# Neural-network predictions (not calculations)

Calculations on Fe2Ba3SeO9 (space group P-3c1, no. 165) with ML-hybrid DFT (HSE06) yield a predicted band gap Eg of 3.01 eV. Calculations on the monoclinic ZrS3(001)/hexagonal GaN(11-20) heterojunction with ML-r2SCAN+rVV10 with HSE06 band edges yield a valence band offset of ZrS3 with respect to GaN of -0.62 eV. With ML-DFT (r2SCAN), we obtain for amorphous Si0.62Mg0.29Ta0.09O1.75 (remark: a learned potential made the glass) a predicted energy gap including band tails of 4.12 eV. Calculations on beryllium-site zinc (Zn_Be) in BeMg3B16 (space group Pm, no. 6) (in the growth that favours it most) with ML-r2SCAN with HSE06 band edges (remark: further charges may be stable) yield a defect formation energy at mid-gap of 0.34 eV. Calculations on Ni on Al's site in GaAlP2 (space group I-42d) with ML-r2SCAN with HSE06 band edges (remark: further charges may be stable) yield a (0/1−) defect level above the top of the valence band of 0.93 eV. With ML-HSE06 + SOC, we obtain for a ZnxCd1−xTe (x = 0.0625)/MgTe heterostructure on Hg0.5625Cd0.4375Te(001) (remark: this method failed a lab check) a valence band offset of Zn0.0625Cd0.9375Te with respect to MgTe of 0.67 eV. Calculations on the (001) surface plane of Ni2TiAs2 (space group I4/mmm, no. 139) with an ML model of the study of adsorption in HSE06 (starting from r2SCAN's structures) yield a hybrid-DFT (HSE06) adsorption energy for *H of 0.03 eV. Calculations on amorphous Hf70Mg22Al8 oxide with ML-DFT (r2SCAN) (remark: a learned potential made the glass) yield a static dielectric constant ε0 of 17.0. Calculations on the a-SiO2/a-HfO2 heterostructure with a ternary oxide interlayer of 50 cation% Ba and 50 cation% Rb at a cation sheet density of 10.9×10¹⁴ cm⁻² with ML-DFT (r2SCAN) (remark: a learned potential made the glass; this method failed a lab check; the HfO2 is largely crystalline) yield a ΔVth of -1.798 V. Calculations on Zn16Mg10CuLiTe27 (space group R3m, no. 160) with ML-r2SCAN+rVV10 yield an average LTC at room temperature excluding isotope scattering, from r2SCAN Boltzmann transport calculations of 6.2 W/(m·K). Calculations on ML PtSe2 on an Au(111) electrode with ML-r2SCAN+rVV10 with HSE06 band edges (remark: this method failed a lab check) yield an n-SBH of 0.80 eV. Calculations on okayamalite (Ca2SiB2O7) with ML-DFT (r2SCAN) yield an average electron effective mass of 0.59 m0.